Estimates from a network trained on simulations for materials that may not exist (not first-principles results).

Task: estimate the ML-r²SCAN result for Cs2O2 [Immm].
Answer: electron Fröhlich coupling constant 3.24